# Learned estimates of DFT results for possibly hypothetical materials (not simulated directly)

Calculations on a chromium atom occupying an arsenic lattice site (Cr_As) in orthorhombic FeAs4 [C2221] (under the most favorable growth conditions for the defect) with ML-r²SCAN with HSE06 band edges (remark: further charges may be stable) yield a formation energy (charge 0, Fermi level at VBM) of 2.0 eV.
With ML-r²SCAN with HSE06 band edges, we obtain for Al on Ge's site in Ge5Si11 [P1] (in the growth that favours it most) (remark: further charges may be stable) a formation energy (charge 0, Fermi level at VBM) of 0.8 eV.
With ML-r²SCAN with HSE06 band edges, we obtain for Cd on Mg's site in Mg3Cd4S7 [P63] (in the growth that favours it most) (remark: further charges may be stable) a formation energy (charge 0, Fermi level at VBM) of -0.1 eV.
With ML-r²SCAN with HSE06 band edges, we obtain for Y on Ca's site in CaPdP2O7 [Imma] (in the growth that favours it most) (remark: further charges may be stable) a formation energy (charge 0, Fermi level at VBM) of 2.1 eV.
With ML-r²SCAN with HSE06 band edges, we obtain for a fluorine vacancy defect (Vac_F) in tetragonal CaZnPF [P4/nmm] (under the most favorable growth conditions for the defect) (remark: further charges may be stable) a formation energy (charge 0, Fermi level at VBM) of 1.5 eV.
Calculations on a fluorine atom occupying a sulfur lattice site (F_S) in orthorhombic SrY2S4 [Cmcm] (under the most favorable growth conditions for the defect) with ML-r²SCAN+rVV10 with HSE06 band edges (remark: further charges may be stable) yield a formation energy (charge 0, Fermi level at VBM) of 0.6 eV.
Calculations on an iodine atom occupying a tellurium lattice site (I_Te) in tetragonal CsNaTe [P4/nmm] (under the most favorable growth conditions for the defect) with ML-r²SCAN+rVV10 with HSE06 band edges (remark: further charges may be stable) yield a formation energy (charge 0, Fermi level at VBM) of 0.9 eV.
With ML-r²SCAN with HSE06 band edges, we obtain for a chlorine atom occupying an oxygen lattice site (Cl_O) in trigonal KAsSeO6 [P312] (under the most favorable growth conditions for the defect) (remark: further charges may be stable) a formation energy (charge 0, Fermi level at VBM) of 3.1 eV.
Calculations on hydrogen at an interstitial site (H_i) in orthorhombic CaMgGe [Pnma] (under the most favorable growth conditions for the defect) with ML-r²SCAN with HSE06 band edges (remark: further charges may be stable) yield a formation energy (charge 0, Fermi level at VBM) of 0.8 eV.
Calculations on a chlorine atom occupying an oxygen lattice site (Cl_O) in orthorhombic CdBeO2 [Pna21] (under the most favorable growth conditions for the defect) with ML-r²SCAN with HSE06 band edges (remark: further charges may be stable) yield a formation energy (charge 0, Fermi level at VBM) of 2.2 eV.
Calculations on a chromium atom occupying a bismuth lattice site (Cr_Bi) in triclinic Ag3BiSb2S6 [P-1] (under the most favorable growth conditions for the defect) with ML-r²SCAN with HSE06 band edges (remark: further charges may be stable) yield a formation energy (charge 0, Fermi level at VBM) of 1.1 eV.
Calculations on a nitrogen atom occupying an oxygen lattice site (N_O) in orthorhombic Ba3Sr4O7 [Immm] (under the most favorable growth conditions for the defect) with ML-r²SCAN with HSE06 band edges (remark: further charges may be stable) yield a formation energy (charge 0, Fermi level at VBM) of 1.2 eV.
With ML-r²SCAN with HSE06 band edges, we obtain for a zinc vacancy defect (Vac_Zn) in tetragonal MnZnGe2As4 [I-4] (under the most favorable growth conditions for the defect) (remark: further charges may be stable) a formation energy (charge 0, Fermi level at VBM) of 1.7 eV.
With ML-r²SCAN with HSE06 band edges, we obtain for a silicon self-interstitial (Si_i) in hexagonal Si [P63/mmc] (under the most favorable growth conditions for the defect) (remark: further charges may be stable) a formation energy (charge 0, Fermi level at VBM) of 3.7 eV.
Calculations on a selenium vacancy defect (Vac_Se) in tetragonal AgAl2AsSe2 [I-4m2] (under the most favorable growth conditions for the defect) with ML-r²SCAN+rVV10 with HSE06 band edges (remark: further charges may be stable) yield a formation energy (charge 0, Fermi level at VBM) of 1.9 eV.
With ML-r²SCAN with HSE06 band edges, we obtain for N on O's site in Sr2GaSbO6 [I4/m] (in the growth that favours it most) (remark: further charges may be stable) a formation energy (charge 0, Fermi level at VBM) of 3.4 eV.